amorphous Nb65H19Mo16 at 1.639 g/cm³ by ML-r2SCAN+rVV10 (remark: a learned potential made the glass) → ΔEf 0.12 eV/atom
film of Rh (001) on B-type pentoxide-structured Ta2O5 (111) by ML-r2SCAN+rVV10 with HSE06 band edges → Schottky barrier to the conduction band 1.47 eV
orthorhombic Ba2Pd3Cu2 (space group Cmcm) by ML-r²SCAN → plasma frequency ωp 2.60 eV
Hf3Si2/ZnSe (110) by ML-r²SCAN → specific interfacial energy 0.54 J/m²
RaLaAgSeS2 (space group Pnma), (001) surface by ML-r²SCAN → ionisation energy 4.20 eV
tetragonal Ba2MgZnF8 (space group P4/nmm), (111) surface by ML-r²SCAN → ionisation energy 7.34 eV
Ni3Sb/GaP (001) by ML-r2SCAN with HSE06 band edges (remark: this method failed a lab check) → Schottky barrier to the conduction band 1.26 eV
Sr2CuTeS5 (space group Cmc21) by ML-HSE06 → predicted band gap 0.00 eV
tetragonal In2CuMgCl5 (space group P4) by ML-r2SCAN+rVV10 → predicted band gap 2.01 eV
LaPd5/β-Ga2O3 (001) by ML-r2SCAN with HSE06 band edges (remark: this method failed a lab check) → Schottky barrier to the conduction band 0.42 eV
junction between In0.3125Al0.4375Ga0.25N and AlGaN (Al fraction 0.375) grown on GaN(0001) by ML-HSE06 + spin-orbit coupling (remark: this method failed a lab check) → valence-band offset (In0.3125Al0.4375Ga0.25N minus Al0.375Ga0.625N) 0.36 eV
ZrWO4 (space group P2/c) by ML-r2SCAN+U and HSE06 → high-frequency relative permittivity 5.73
cubic Ni (space group Fm-3m), dilute Sn dopant by ML-r²SCAN → heat of solution ΔH_sol from the pure element 0.05 eV
MnPt2Se6 (space group C2/m), Fe on Se's site by ML-HSE06 (remark: further charges may be stable) → E(+1/0) - E_VBM 0.20 eV
NaYAu2As2 (space group Pnnm) by ML-r2SCAN+rVV10 → predicted band gap 0.00 eV
tetragonal Zr9S2 (110)/orthorhombic BaSi2O5 (100) by ML-r2SCAN+rVV10 with HSE06 band edges (remark: this method failed a lab check) → Schottky barrier to the conduction band 0.83 eV
Hf4InC2Sn (space group P-6m2) by ML-r²SCAN → predicted band gap 0.00 eV
Ag (111)/ML ZrS2 junction by ML-r2SCAN+rVV10 with HSE06 band edges (remark: this method failed a lab check) → Schottky barrier to the conduction band 0.29 eV
orthorhombic SnIrSe (space group Pbca), (Ir_Sn + Sn_Ir) defect complex, charge: 0 by ML-r2SCAN+rVV10 → swap energy ΔE_swap for two nearby atoms 4.36 eV
Sn(100) on Ti-ended Ti2AlN(0001) (211 MAX structure) by ML-r2SCAN+rVV10 (remark: this method failed a lab check) → work of separation (WoS) 3.44 J/m²
cubic Rb2TeCl6 (110) on an orthorhombic La4O4Se3 (110) substrate by ML-r2SCAN+rVV10 with HSE06 band edges → valence-band offset (Rb2TeCl6 minus La4O4Se3) -1.88 eV
monoclinic Cs3Ge2Te2Au3Se11 (space group C2/c) by ML-HSE06 → predicted band gap 1.93 eV
orthorhombic In2Te3 (space group Fddd), (001) surface by an ML model of the study of adsorption in HSE06+D4 (starting from r2SCAN's structures) → O adsorption energy (HSE06+D4) 1.75 eV
ScPd2Ga/InP (001) by ML-r²SCAN → specific interfacial energy 0.23 J/m²
orthorhombic InTiTaO6 (space group Pnma) by ML-r²SCAN → shear modulus of elasticity 86 GPa
orthorhombic Ga2Ru10H (space group Cmmm) by ML-r²SCAN → predicted band gap 0.00 eV
cubic Li2Se (space group Fm-3m), Cl atom occupying a Se lattice site (Cl(Se)) by ML-r2SCAN with HSE06 band edges (remark: further charges may be stable) → E(+1/0) - E_VBM 3.59 eV
Br impurity in Cu at T = 900 K by ML-r²SCAN → free energy of grain boundary segregation -1.09 eV
NbMoFe4 (space group F-43m) by ML-r²SCAN → bulk resistivity at room temperature 50 μΩ·cm
trigonal TiTaW2Si4 (space group P-3m1), neutral Si monovacancy (V(Si)), Si-rich by ML-r²SCAN → formation energy 1.55 eV
trigonal Pd2Pt4Cu3 (space group P3m1), (0001) surface by ML-r²SCAN → WF 5.60 eV
monoclinic Rb2PbHfS4 (space group P21/c) by ML-r2SCAN and r2SCAN+rVV10 → high-frequency relative permittivity 5.07